Estimates, from a fitted model

For each compound: ML-estimated formation enthalpy [eV/atom]; ML-estimated melting point [kelvin]
ZnCr₂CuO₈ = -1.56, 1100
SrY₂Cu₂S₆O₂₄ = -2.05, 1000
Ca₂CoMoO₆ = -2.52, 1800
nickel rhodite (NiRh₂O₄) = -1.04, 1700
La4Ag3PSe3S6 = -1.54, 1400
VC₅S₄Cl₄ = -0.21, 530
orthorhombic Fe₂Bi₄O₉ (Pbca) = -1.39, 1200
lead chloride iodide (PbICl) = -0.92, 690
Fe(BiS₂)₂ = -0.42, 1100
ytterbium trihydride (YbH₃) = -0.51, 1000
Na₂NiBr₄ = -1.34, 810
CsGd₂BO₂F₆ = -3.77, 1400
K₆Al₂TlF₁₅ = -3.20, 990
BaMg5In7Nb3O24 = -2.55, 1900
TaI5 (P-1) = -0.47, 650
Sc₁₁Co₄ = -0.26, 1200